Estimated by a model fitted to DFT

At the ML-predicted r2SCAN+rVV10 level, the cubic NbN(100)/FeNi(001) interface shows a work of separation of 2.93 J/m².
According to ML-predicted r2SCAN+rVV10, the α-W(110)/Si(110) interface (remark: this method failed a lab check: work of separation) has a work of separation of 4.18 J/m².
According to ML-predicted r2SCAN+rVV10, Fd-3m HfW2(111) on P4/nmm LaCuOS(001) (remark: this method failed a lab check: work of separation) has a work of separation of 3.74 J/m².
According to ML-predicted r2SCAN+rVV10, the ScPdSb(110)/Y3TaO7(100) interface has a work of separation of 1.66 J/m².
At the ML-predicted r2SCAN+rVV10 level, P63/mmc Zr(0001) on P4/mcc NbTe4(110) shows a work of separation of 2.46 J/m².
At the ML-predicted r2SCAN+rVV10 level, the NaHF2(11-20)/GeSe(100) interface shows a work of separation of 0.27 J/m².
At the ML-predicted r2SCAN+rVV10 level, the Be(10-11)/Au(110) interface shows a work of separation of 3.05 J/m².
At the ML-predicted r2SCAN+rVV10 level, the CuAu3(110)/BP(110) interface (remark: this method failed a lab check: work of separation) shows a work of separation of 1.93 J/m².
According to ML-predicted r2SCAN+rVV10, Pnma IrGe(001) on Fm-3m Pd(111) has a work of separation of 3.41 J/m².
At the ML-predicted r2SCAN+rVV10 level, the TiB(210)/Rb2O(111) interface (remark: this method failed a lab check: work of separation) shows a work of separation of 0.59 J/m².
At the ML-predicted r2SCAN+rVV10 level, Pm-3m PdCu3(110) on Pm-3n Nb3Sn(110) shows a work of separation of 4.4 J/m².
At the ML-predicted r2SCAN+rVV10 level, the ferroelectric orthorhombic HfO2(110)/CaO(100) interface shows a work of separation of 1.16 J/m².
At the ML-predicted r2SCAN+rVV10 level, Fm-3m Na2Te(110) on Pnma ScAlO3(001) shows a work of separation of 0.92 J/m².
According to ML-predicted r2SCAN+rVV10, the NbPd3(112)/KLaTe2(10-11) interface (remark: this method failed a lab check: work of separation) has a work of separation of 1.23 J/m².
At the ML-predicted r2SCAN+rVV10 level, the MgCu2(100)/Zr3GeO8(001) interface (remark: this method failed a lab check: work of separation) shows a work of separation of 1.68 J/m².
At the ML-predicted r2SCAN+rVV10 level, the Pb(111)/Mg2Sn(110) interface (remark: this method failed a lab check: work of separation) shows a work of separation of 0.96 J/m².
According to ML-predicted r2SCAN+rVV10, Immm V3B4(001) on Fm-3m CrN(100) (remark: this method failed a lab check: work of separation) has a work of separation of 4.42 J/m².
At the ML-predicted r2SCAN+rVV10 level, the tetragonal MoO2(001)/Ni2B(110) interface shows a work of separation of 2.44 J/m².
According to ML-predicted r2SCAN+rVV10, the cubic TaN(100)/BaMg2P2(0001) interface (remark: this method failed a lab check: work of separation) has a work of separation of 1.17 J/m².
According to ML-predicted r2SCAN+rVV10, the ThNi2(0001)/LaMg3(111) interface has a work of separation of 3.31 J/m².
At the ML-predicted r2SCAN+rVV10 level, Fm-3m HfB12(111) on P63/mmc ZrNi3(0001) shows a work of separation of 5.72 J/m².
At the ML-predicted r2SCAN+rVV10 level, P63/mmc Ti(0001) on P-6m2 WC(10-11) shows a work of separation of 5.44 J/m².
According to ML-predicted r2SCAN+rVV10, Pm-3n Cr3Si(100) on F-43m BP(100) (remark: this method failed a lab check: work of separation) has a work of separation of 4.57 J/m².
According to ML-predicted r2SCAN+rVV10, Fe(110) on NiSi(210) (MnP structure) (remark: this method has passed no lab check, and failed one on pairs that react) has a work of separation of 3.6 J/m².